# Neural-network predictions for possibly hypothetical materials (not simulated directly)

According to ML-r2SCAN, a neutral missing oxygen atom in Ca2Ga2O5 (space group Pbca, orthorhombic) (O-rich limit) has a defect formation energy of 4.47 eV.
According to ML-r2SCAN, a (312) slab of TiNb2 (space group I4/mmm, tetragonal) has a work function of 3.76 eV.
At the ML-r2SCAN+rVV10 level, Sc2Ta3CoS10 (space group Pm-3m, cubic) shows an estimated energy band gap of 0.00 eV.
At the ML-r2SCAN level, largely disordered Be3Ni deposited on amorphous HfO2 (remark: a learned potential made the glass; this method failed a lab check) shows an effective work function of the metal on the dielectric of 3.71 eV.
At the ML-r2SCAN+rVV10 level, a-La21.2Bi21.2O45.5N12.1 (remark: a learned potential made the glass) shows a dens. of 7.09 g/cm3.
According to ML-r2SCAN with hybrid band edges, an amorphous Hf0.7Sc0.3O1.13N0.48 gate dielectric on Ge (remark: a learned potential made the glass; this method failed a lab check) has a conduction band offset Ec(Hf0.7Sc0.3O1.13N0.48) − Ec(Ge) of 2.00 eV.
According to ML-r2SCAN with hybrid band edges, amorphous La0.7Mg0.3O1.7 on GaN (remark: a learned potential made the glass; this method failed a lab check) has a conduction band offset Ec(La0.7Mg0.3O1.7) − Ec(GaN) of 1.79 eV.
According to ML-r2SCAN+rVV10 with HSE06 band edges, the Sn(100)–BaO-ended BaTiO3(001) interface has an electron injection barrier of 1.17 eV.
According to ML-r2SCAN+rVV10, CsYGeCl6 (space group C2) has a hole eff. mass of 15.1 m0.
At the ML-r2SCAN level, a-Ge29.1Ti7.7O42.3N20.9 (remark: a learned potential made the glass) shows an estimated band gap (tail states included) of 2.21 eV.
According to ML-r2SCAN, the (1-34) surface of CaCd4S5O12 (space group P1) has an ionisation energy of 6.05 eV.
According to an ML model of a dielectric-dependent hybrid + SOC, a β-(InxGa1−x)2O3 (x = 0.125)/β-(AlxGa1−x)2O3 (x = 0.375) heterostructure, strained to β-Al0.75Ga1.25O3 (−201) (remark: this method failed a lab check) has a conduction band offset Ec(β-Al0.75Ga1.25O3) − Ec(β-In0.25Ga1.75O3) of 0.70 eV.
At the ML-r2SCAN level, a neutral Ga vacancy in V10Ir2Ga3 (space group Pnnm) (Ga-rich) shows a defect formation energy of 3.31 eV.
According to ML-HSE06, Cu5SiAsS7 (space group P21, monoclinic) has an estimated energy band gap of 1.52 eV.
At the ML-r2SCAN+rVV10 level, a-Nb16.4Ba14.7Al12.1O22.1N34.6 (remark: a learned potential made the glass) shows a dens. of 4.82 g/cm3.
According to ML-r2SCAN, Mo3V deposited on amorphous ZrO2 (remark: a learned potential made the glass; this method failed a lab check) has an effective work function of the metal on the dielectric of 3.99 eV.